Crystal	Theory	Remark	Result
Pnnm FeP2(010) on C2/c VS4(11-1)	ML-r²SCAN+rVV10 with HSE06 band edges	-	band offset VBM(FeP2) − VBM(VS4) -0.58 eV
I-42d ZnGeAs2(110) on Pna21 BeSiN2(010)	ML-r²SCAN+rVV10 with HSE06 band edges	-	band offset VBM(ZnGeAs2) − VBM(BeSiN2) 2.59 eV
tetragonal InGaP2(100) [zincblende (110)] on cubic Si(111), lattice match 3	ML-r²SCAN+rVV10 with HSE06 band edges	-	band offset VBM(InGaP2) − VBM(Si) -0.36 eV
F-43m BN(100) on I41/amd GdVO4(110)	ML-r²SCAN+rVV10 with HSE06 band edges	4f levels left out	band offset VBM(BN) − VBM(GdVO4) 2.33 eV
rhombohedral RbHoO2(10-14) on cubic PbS(100)	ML-r²SCAN+rVV10 with HSE06 band edges	4f levels left out	band offset VBM(RbHoO2) − VBM(PbS) -1.93 eV
cubic ScAuSn(100) on α-CdP2(100)	ML-r²SCAN+rVV10 with HSE06 band edges	-	band offset VBM(ScAuSn) − VBM(CdP2) 1.25 eV
orthorhombic Sr3P4(110) on hexagonal CdS(10-10)	ML-r²SCAN+rVV10 with HSE06 band edges	-	band offset VBM(Sr3P4) − VBM(CdS) 1.42 eV
cubic RbF(100) on β-NaN3(01-12)	ML-r²SCAN+rVV10 with HSE06 band edges	-	band offset VBM(RbF) − VBM(NaN3) -2.25 eV
cubic BP(100) on cubic MgS(100)	ML-r²SCAN+rVV10 with HSE06 band edges	-	band offset VBM(BP) − VBM(MgS) 2.06 eV
zircon-type TaBO4(110) on X1-La2SiO5(100)	ML-r²SCAN+rVV10 with HSE06 band edges	-	band offset VBM(TaBO4) − VBM(La2SiO5) -1.57 eV
hexagonal BN(0001) on monoclinic As2Se3(010)	ML-r²SCAN+rVV10 with HSE06 band edges	-	band offset VBM(BN) − VBM(As2Se3) -1.12 eV
rhombohedral GeSb2Te4(0001) on orthorhombic BaCu2Se2(100), lattice match 2	ML-r²SCAN+rVV10 with HSE06 band edges	-	band offset VBM(GeSb2Te4) − VBM(BaCu2Se2) 0.26 eV